| crystal | space group | case | theory | remark | result |
|---|---|---|---|---|---|
| AgNaS (001) surface | #62 | from the bulk band edges | ML-HSE06 | - | ionization energy 4.44 eV |
| Zr₂GeSi | #11 | paired Ge-on-Si and Si-on-Ge antisites, charge: 0 | ML-r2SCAN | - | total energy change on exchanging the positions of two nearby atoms 0.17 eV |
| Ga₆Na₆Ba₂As₂S₁₃ | #12 | - | ML-r²SCAN+rVV10, quasi-harmonic to first order | - | r²SCAN orientation-averaged coefficient of linear thermal expansion at 300 K 17.6 ×10⁻⁶ K⁻¹ |
| Li₂CuO₂ (dilithium cuprate) | #71 | (011) surface | ML-r2SCAN | - | specific surface energy 0.74 J/m² |
| crystalline Nb3Al on amorphous HfO2 | - | - | ML-r2SCAN | a learned potential made the glass | unrelaxed W_sep 2.79 J/m² |
| Ru₃Zr₃Sb₄ | #220 | - | ML-HSE06 | - | ion-clamped dielectric constant 25.8 |
| Sr₀.₅Pb₀.₅Zr₀.₂₅Ge₀.₇₅O₃/Ag₀.₅K₀.₅NbO₃ heterojunction, (001) orientation, at the in-plane lattice constant of La₀.₅Y₀.₅Ga₀.₅Sc₀.₅O₃ | - | - | an ML model of a dielectric-dependent hybrid + SOC | this method failed a lab check | conduction band discontinuity ΔEc (positive if higher in K₀.₅Ag₀.₅NbO₃) -1.40 eV |
| YGdSmLiTe₅ | #5 | - | ML-r²SCAN+rVV10 | without LO-TO splitting | ω_max(Γ) 209 cm-1 |
| Ir (111)/rock salt-structured KBr (001) stack | - | - | ML-r²SCAN+rVV10 with HSE06 band edges | - | Schottky barrier to the conduction band 3.00 eV |
| Bi₅Sr₂Sb₉S₃O₂₀ | #1 | T/K = 300 | ML-r²SCAN+rVV10 | - | isotopically pure lattice thermal conductivity 0.88 W/m·K |
| GaZn₂AgS₄ | #31 | Li incorporated on the Zn sublattice | an ML model of the study of a defect (r²SCAN, against HSE06's band edges, with one trapped carrier's self-interaction removed) | further charges may be stable | E_f(defect) at EF = (EV + EC)/2 for the most favorable chemical potentials -0.07 eV |
| UCrSe₃ (111) surface | #62 | - | ML-RPBE | - | H adsorption energy (RPBE) 0.01 eV |